Estimates, from a fitted model

For each compound: ML-estimated heat conductivity [W/(m K)]; ML-estimated enthalpy of formation [eV/at.]; ML-estimated compression modulus [GPa]; ML-estimated Debye θ [K]; ML-estimated atomic volume Ω [Å³]
N2V, 34, -0.56, 294, 855, 8.28
LiY0.99Er0.01F4, 5.6, -4.1, 81, 429, 11.95
Co0.2Ni0.8As2.92, 10, -0.21, 114, 351, 17.24
ZnCdGe2As4, 4.7, -0.17, 69, 277, 23.7
AgCl2Na, 1.0, -1.4, 32.3, 209, 21.9
Ca3InSb3, 1.3, -0.9, 39.2, 232, 30.3
As1.4Ru0.6O3, 3.3, -1.3, 38.1, 272, 14.36
S3SiSn, 1.7, -0.68, 20.5, 225, 24.0
Eu0.9Mg0.1S, 2.0, -2.4, 58, 271, 25.7
Li3Se4V, 2.1, -1.0, 14.2, 167, 25.7
cubic Ge0.95Sb0.05 [Fd-3m], 10, 0.02, 68, 327, 23.4
Al8EuMn4, 13, -0.32, 92, 464, 15.85
BaCdSn, 1.5, -0.56, 33.9, 197, 33.4
BrSbZr, 2.7, -1.1, 27.7, 190, 28.7
GeSb, 18, -0.02, 40.8, 218, 26.3
cubic AgO2Sb [Fm-3m], 1.3, -1.0, 44.5, 207, 16.00
La0.1Y0.9NiSb, 2.0, -1.0, 93, 332, 21.3
La2CoIr0.58Ti0.42O6, 2.1, -2.8, 158, 360, 12.31
Al2BiSb, 12, -0.17, 54, 249, 29.9
In4S3 [Pnnm], 1.0, -0.52, 34.2, 227, 25.3
Re4(P2S)3, 14, -0.52, 166, 419, 15.32
CsRb6Ag3Rh3F19, 0.8, -2.3, 52, 245, 16.90
orthorhombic AgRbS [Pnma], 0.72, -0.80, 21.2, 162, 28.5
Bi1.5Ho0.5Rh3.5S2, 3.1, -0.58, 133, 229, 17.99
InSmSe3, 0.8, -1.4, 60, 214, 25.7
As4GeMn3Zn, 3.7, -0.28, 59, 285, 20.6
cubic Ho1.89Ni0.11O3 [Ia-3], 6.0, -3.8, 157, 406, 14.43
CoMnO2, 6.5, -1.7, 158, 468, 10.57
KLuMo2Se8, 1.3, -0.8, 21.1, 153, 27.7